Estimated by a model fitted to DFT

We ran ML-r2SCAN+rVV10 on CoAl(110)/ScN(001) (rock salt type) (remark: this method failed its lab check) and found that its interfacial work of separation is 1.66 J m⁻².

We ran ML-r2SCAN+rVV10 on a film of cubic BaSnO$_{3}$(110) on tetragonal CuInSe$_{2}$(103) and found that its interfacial work of separation is 1 J m⁻².

We ran ML-r2SCAN+rVV10 on Pt(111) on Ti-ended Ti2SnC(0001) (211 MAX structure) (remark: this method has passed no lab check, and failed one on pairs that react) and found that its interfacial work of separation is 6.09 J m⁻².

When Fd-3m HfW2(111) on Fm-3m Li2O(111) is calculated with ML-r2SCAN+rVV10 (remark: this method failed a lab check: work of separation), the interfacial work of separation is 1.76 J m⁻².

We ran ML-r2SCAN+rVV10 on Cmcm NiB(111) on I4/mmm Y2BiO2(101) and found that its interfacial work of separation is 1.55 J m⁻².

We ran ML-r2SCAN+rVV10 on a film of cubic TbHg(111) on hexagonal La$_{10}$Si$_{8}$O$_{3}$(10$\bar{1}$0) and found that its interfacial work of separation is 2 J m⁻².

We ran ML-r2SCAN+rVV10 on a film of cubic TaN(100) on CrB-type TaB(111) and found that its interfacial work of separation is 3.59 J m⁻².

We ran ML-r2SCAN+rVV10 on a film of CrB-type NiB(111) on cubic MgAg(100) and found that its interfacial work of separation is 2.46 J m⁻².

We ran ML-r2SCAN+rVV10 on a film of orthorhombic WTe$_{2}$(001) on tetragonal Pr$_{2}$O$_{2}$Te(101) (remark: this method failed a lab check: work of separation) and found that its interfacial work of separation is 0.38 J m⁻².

We ran ML-r2SCAN+rVV10 on a film of antiferroelectric PbZrO$_{3}$(001) on ReO3-type ScF$_{3}$(100) and found that its interfacial work of separation is 1.22 J m⁻².

We ran ML-r2SCAN+rVV10 on P4/mmm TiAl(101) on Fm-3m Cu(100) and found that its interfacial work of separation is 3.7 J m⁻².

When a film of trigonal CaZn$_{2}$As$_{2}$(10$\bar{1}$1) on monoclinic Ba$_{2}$Bi$_{2}$O$_{5}$(100) is calculated with ML-r2SCAN+rVV10, the interfacial work of separation is 0.74 J m⁻².

We ran ML-r2SCAN+rVV10 on a film of trigonal Ti$_{3}$O(10$\bar{1}$1) on orthorhombic NiSi(001) and found that its interfacial work of separation is 4.27 J m⁻².

We ran ML-r2SCAN+rVV10 on a film of rhombohedral LaCuO$_{2}$(01$\bar{1}$2) on hexagonal WS$_{2}$(0001) and found that its interfacial work of separation is 0.47 J m⁻².

When a film of tetragonal Zr$_{2}$Ni(101) on cubic PbS(100) is calculated with ML-r2SCAN+rVV10 (remark: this method failed a lab check: work of separation), the interfacial work of separation is 2.51 J m⁻².

When P4/mmm TaRu(101) on F-43m GaSb(100) is calculated with ML-r2SCAN+rVV10 (remark: this method failed a lab check: work of separation), the interfacial work of separation is 2.43 J m⁻².